Surrogate-model predictions

Crystal & Functional & Remark & Work of separation [J/m2] \\
\hline
Fm-3m Co(100) on P63/mmc NbSe2(0001) & ML-r2SCAN+rVV10 & - & 1.76 \\
ScNi2(110) on a Ni3Sn4(001) substrate & ML-r2SCAN+rVV10 & - & 3.17 \\
Pt(110) on a wurtzite CuI(0001)B substrate & ML-r2SCAN+rVV10 & this method failed a lab check: work of separation & 1.44 \\
Os(0001) in contact with Sr-terminated SrMoO3(001) & ML-r2SCAN+rVV10 & this method has passed no lab check, and failed one on pairs that react & 1.44 \\
P42/mnm TiO2(110) on P42/mnm MgH2(100) & ML-r2SCAN+rVV10 & - & 1.01 \\
Ni2Ge(001) on an YNi2(100) substrate & ML-r2SCAN+rVV10 & - & 3.65 \\
CoAl(110) in contact with NiSi2(110) & ML-r2SCAN+rVV10 & this method has passed no lab check, and failed one on pairs that react & 3.55 \\
Fd-3m YIr2(100) on P63mc GaN(11-20) & ML-r2SCAN+rVV10 & this method failed a lab check: work of separation & 2.58 \\
LuPd(110) on a Ta2Si(112) substrate & ML-r2SCAN+rVV10 & - & 3.34 \\
LuS(100) on a Ti2GaC(0001) substrate & ML-r2SCAN+rVV10 & - & 2.47 \\
Pnma NiGe(101) on P63/mmc Ho(10-10) & ML-r2SCAN+rVV10 & - & 3.33 \\
Nb6C5(11-1) on a Mg(10-10) substrate & ML-r2SCAN+rVV10 & - & 2.99 \\
KHgF3(110) on a SnO2(110) substrate & ML-r2SCAN+rVV10 & - & 1.66 \\
TbZn(100) on a CoB(210) substrate & ML-r2SCAN+rVV10 & - & 3.6 \\
R-3c Ni3C(11-23) on Im-3m Na(110) & ML-r2SCAN+rVV10 & - & 1.82 \\
Cu(100) on a ZnAs(001) substrate & ML-r2SCAN+rVV10 & this method failed a lab check: work of separation & 1.8 \\
Ir(001) on NaTaO3(120) (orthorhombic perovskite structure) & ML-r2SCAN+rVV10 & this method failed a lab check: a work of adhesion's change between two substrates & 1.34 \\
P63/mmc Zn(10-10) on Cmcm ZrGe2(010) & ML-r2SCAN+rVV10 & - & 1.9 \\
Pt(100) on an OsSb2(010) substrate & ML-r2SCAN+rVV10 & this method failed a lab check: work of separation & 3.05 \\
Nb5Te4(110) on a Pt(100) substrate & ML-r2SCAN+rVV10 & - & 2.55 \\
RuSb2(010) on a CdCl2(0001) substrate & ML-r2SCAN+rVV10 & - & 0.25 \\
Nb(100) on a CaTe(100) substrate & ML-r2SCAN+rVV10 & this method failed a lab check: work of separation & 1.45 \\
YIr2(100) on a Na(100) substrate & ML-r2SCAN+rVV10 & - & 1.63 \\
P63/mmc MnAs(10-10) on Pm-3m SrTl(110) & ML-r2SCAN+rVV10 & - & 1.27 \\
Pm-3m SrMnO3(111) on P21 Te2O5(001) & ML-r2SCAN+rVV10 & - & 1.66 \\
Pm-3n V3Si(110) on P63mc BeO(11-20) & ML-r2SCAN+rVV10 & this method failed a lab check: work of separation & 1.84 \\
tetragonal PbTiO3(100) on a Nd2S3(101) substrate & ML-r2SCAN+rVV10 & - & 1.41 \\
ScGe2(010) on a hexagonal GaN(11-20) substrate & ML-r2SCAN+rVV10 & this method failed a lab check: work of separation & 3.08 \\
Hf2N2S(01-11) on a Ge2As2Te5(0001) substrate & ML-r2SCAN+rVV10 & - & 0.33 \\
V(110) in contact with Al-terminated AlB2(0001) & ML-r2SCAN+rVV10 & this method has passed no lab check, and failed one on pairs that react & 4.18 \\
P6/mmm NbAu2(11-20) on Fm-3m KI(110) & ML-r2SCAN+rVV10 & this method failed a lab check: work of separation & 0.73 \\
Fd-3m LiZn(110) on Pnma GdAlO3(100) & ML-r2SCAN+rVV10 & this method failed a lab check: work of separation & 1.01 \\